Within ML-r2SCAN, rhombohedral NaO2Tm (R-3m, no. 166) is found to have a high-frequency dielectric constant of 3.33. Within ML-HSE06, orthorhombic K2MnSe2 (Ibam, no. 72) is found to have a high-frequency dielectric constant of 3.80. monoclinic Ba3O20PdSc10 (C2/m, no. 12) was studied in ML-HSE06, where its high-frequency dielectric constant equals 4.16. Within ML-HSE06, monoclinic Nb2O10Si2Sr (Cm, no. 8) is found to have a high-frequency dielectric constant of 3.59. trigonal Ba2O8P2Zn (P-3m1, no. 164) was studied in ML-HSE06, where its high-frequency dielectric constant equals 2.90. tetragonal CaH2O (P4/nmm, no. 129) was studied in ML-r2SCAN, where its high-frequency dielectric constant ε∞ (r2SCAN) equals 3.14. Within ML-r2SCAN, monoclinic BHgLiMg2N4Sr (P2/m, no. 10) is found to have a high-frequency dielectric constant ε∞ (r2SCAN) of 5.02. Within ML-HSE06, monoclinic ClO22TiV7Zr7 (Cc, no. 9) is found to have a high-frequency dielectric constant of 5.44. Within ML-HSE06, on the structure from r²SCAN+U, Co3AlO6 (R3) is found to have a high-frequency dielectric constant of 5.67. cubic MnCl2 (manganese chloride) (Fd-3m, no. 227) was studied in ML-PBE0, where its high-frequency dielectric constant equals 3.08. Within ML-r²SCAN+U and HSE06, orthorhombic Fe8K4O17Sr3 (Pbcm, no. 57) is found to have a high-frequency dielectric constant of 3.55. Within ML-r2SCAN, monoclinic As2O8SnSr (Cc, no. 9) is found to have a high-frequency dielectric constant of 3.10. Within ML-HSE06, rhombohedral Rh4S5Se5Zr2 (R-3c, no. 167) is found to have a high-frequency dielectric constant of 12.3. trigonal Be4S5Zn (P-31c, no. 163) was studied in ML-r2SCAN, where its high-frequency dielectric constant ε∞ (r2SCAN) equals 5.29. monoclinic LaO12Y7 (C2/c, no. 15) was studied in ML-r2SCAN, where its high-frequency dielectric constant equals 3.80. B6MoO12 (R-3) was studied in ML-r2SCAN, where its high-frequency dielectric constant ε∞ (r2SCAN) equals 3.23.